Estimated by a model fitted to DFT

Within ML-predicted r²SCAN+rVV10, the LaScO3(001)/AgMg(110) interface (remark: this method failed a lab check: a work of adhesion's change between two substrates) is found to have a work of separation W_sep of 1.33 J/m2. Within ML-predicted r²SCAN+rVV10, Co2Al9(001) grown on FeAs2(101) (remark: this method failed a lab check: work of separation) is found to have a work of separation W_sep of 2.81 J/m2. AlB2-type YSi2(10-10) grown on RbHoS2(0001) was studied in ML-predicted r²SCAN+rVV10 (remark: this method failed a lab check: work of separation), where its work of separation W_sep equals 0.26 J/m2. Fm-3m TiC(100) on Pmn21 Cu3PSe4(010) was studied in ML-predicted r²SCAN+rVV10 (remark: this method failed a lab check: work of separation), where its work of separation W_sep equals 1.02 J/m2.